Calculated results with some random noise added

HfO2 [Pca21], Ti substituting for Hf by approximate HSE06 -> (0/-1) level measured from the valence band maximum 3.86 eV
germanium, Bi on Ge's site next to a vacancy of Ge by approximate HSE06 -> transition level above valence band (-2/-3) 0.94 eV
hexagonal La2O3, Ge on La's site next to Hf on La's site by approximate HSE06 (remark: the host may rearrange around Ge_La–Hf_La(0)) -> ε(+2/0) referenced to the valence band edge 3.84 eV
zinc-blende AlAs, nearest-neighbour pair of Si at a site normally held by Al and the Al vacancy by approximate HSE06 (remark: Si_Al–v_Al can rearrange into a lower defect) -> ε(+1/0) referenced to the valence band edge 0.64 eV
wurtzite GaN, indium at a gallium site paired with a nitrogen vacancy by approximate HSE06 (remark: at or just beyond a band edge in HSE06) -> position of the 0/-1 level above the VBM 3.11 eV
zinc-blende InP, Be occupying one In site in the first coordination shell of a single In vacancy by approximate HSE06 (remark: Be_In–v_In(0) can rearrange into a lower defect; the host may rearrange around Be_In–v_In(0); Be_In–v_In can rearrange into a lower defect) -> transition level above valence band (0/-3) 1.75 eV
β-Si3N4, B on the Si site paired with P on the Si site by approximate HSE06 -> +1/0 level, VBM-referenced 0.58 eV
3C-SiC [F-43m], O_C-H_i pair by approximate HSE06 -> ε(+3/+1) above the valence band maximum 0.14 eV
orthorhombic Si2N2O, complex of a B_Si substitution and a H atom at an interstitial site by approximate HSE06 -> transition level for +1/0 relative to the VBM 0.45 eV
crystalline InGaZnO4, with Ga and Zn ordered in rows, Zn_Ga substitutional defect immediately neighbouring a single Ga vacancy by approximate HSE06 (remark: the host may rearrange around Zn_Ga–v_Ga(+2); Zn_Ga–v_Ga(+2) has rearranged away from the named sites; Zn_Ga–v_Ga(+1) can rearrange into a lower defect; the host may rearrange around Zn_Ga–v_Ga(+1)) -> +2/+1 charge-state transition energy above the VBM 0.24 eV
rock-salt MgO, Sc on Mg's site next to a vacancy of O by approximate HSE06 (remark: at or just beyond a band edge in HSE06) -> thermodynamic 0/-1 level above the valence band 6.47 eV
quartz-type GeO2, phosphorus atom occupying a germanium site paired with yttrium on the germanium site by approximate HSE06 -> +1/0 ionization level above the VBM 1.79 eV
Hf0.5Zr0.5O2 in hafnia's polar orthorhombic form, with Hf and Zr in alternate (001) planes, Hf vacancy by approximate HSE06 (remark: v_Hf(0) can rearrange into a lower defect; the host may rearrange around v_Hf(0); the host may rearrange around v_Hf(-1); v_Hf can rearrange into a lower defect) -> thermodynamic charge transition level (0/-1) from the valence band 1.61 eV
cubic diamond (C), Mg_C-Mg_C pair by approximate HSE06 (remark: Mg_C–Mg_C(+2) is lower with its parts further apart; Mg_C–Mg_C(+2) may not be converged; a lower state of Mg_C–Mg_C(+2) may be missing) -> energy of the +2/-2 transition above the valence band top 1.31 eV
tetragonal rutile SnO2, V_Sn-H_i pair by approximate HSE06 (remark: v_Sn–H_i(+1) can rearrange into a lower defect; the host may rearrange around v_Sn–H_i(+1); the host may rearrange around v_Sn–H_i(0); v_Sn–H_i can rearrange into a lower defect) -> position of the +1/0 level above the VBM 1.69 eV
β-Ga2O3, one N atom in place of a host O atom paired with the Sn-on-Ga substitution at nearest-neighbour distance by approximate HSE06 -> thermodynamic charge transition level (+1/0) from the valence band 1.15 eV
diamond cubic Si, vacancy on the Si sublattice immediately neighbouring substitutional Te on the Si site by approximate HSE06 -> transition level above valence band (0/-1) 1.09 eV